{"compound": "CaDy9Ga6Cu", "space_group": "R-3m", "method": "ML-r2SCAN+rVV10", "incompressibility [GPa]": 60}
{"compound": "La2CuGa3", "space_group": "Pmm2", "method": "ML-r²SCAN", "incompressibility [GPa]": 69}
{"compound": "SrSi2O5", "space_group": "Pbam", "method": "ML-r²SCAN", "incompressibility [GPa]": 181}
{"compound": "Ca12Zr2Zn12Sn3O2", "space_group": "I4/mmm", "method": "ML-r²SCAN", "incompressibility [GPa]": 54}
{"compound": "LaZrCu8Ir2", "space_group": "P-1", "method": "ML-r²SCAN", "incompressibility [GPa]": 149}
{"compound": "VCoGa2", "space_group": "P1", "method": "ML-r²SCAN", "incompressibility [GPa]": 135}
{"compound": "MgC4Ag2H4Br2", "space_group": "C2/m", "method": "ML-r2SCAN+rVV10", "incompressibility [GPa]": 36.9}
{"compound": "Li2TeSe2S", "space_group": "Cc", "method": "ML-r2SCAN+rVV10", "incompressibility [GPa]": 25.4}